ML-HSE06 with spin–orbit coupling gives the Si0.09375Ge0.90625/In0.125Al0.875As0.375P0.625 heterojunction (substrate: Ge(110)) (remark: this method failed a lab check) a conduction band lineup (In0.125Al0.875As0.375P0.625 measured from Si0.09375Ge0.90625) of -0.04 eV.
ML-r2SCAN gives the (11-1) surface of ordered CuGaTe0.5S1.5 in C2 a surface formation energy of 0.44 J m-2.
ML-r2SCAN gives the (10-14) surface of Ra3SnO in R-3 an E_vac − EF of 2.17 eV.
ML-HSE06 with spin–orbit coupling gives the AlAs0.25P0.4375Sb0.3125/germanium heterojunction (substrate: Si(001)) (remark: this method failed a lab check) a valence band lineup (AlAs0.25P0.4375Sb0.3125 measured from Ge) of -0.79 eV.
ML-r²SCAN+rVV10 gives In2Sn5Bi2 in C2/m (remark: without LO-TO splitting) a highest Γ-point phonon frequency of 145 1/cm.
ML-r²SCAN+rVV10 with HSE06 band edges predicts that the Fd-3m dititanium carbide (110)/F-43m indium antimonide (110) contact (remark: this method failed a lab check) has a φBn of -0.16 eV.
ML-r2SCAN predicts that the dilute limit of La doping in fcc Sn has a solution enthalpy referenced to the pure solute element of -1.48 eV.
ML-r2SCAN predicts that Nb4Ge9P3Os4 in P6_3mc has a B0 of 181 GPa.
ML-r2SCAN predicts that Y3TlC in Pm-3m has a predicted band-gap energy of 0.00 eV.
ML-r2SCAN predicts that Ni3P in Cmcm has a shear modulus of 75 GPa.
ML-r²SCAN with HSE06 band edges gives the Hf5Si3/silicon(111) interface, with C segregated at the interface (remark: this method failed a lab check) a φBn of 0.47 eV.
ML-r²SCAN+rVV10 predicts that monolayer BiOBr on In(101) has a work of separation without relaxation of 0.31 J m-2.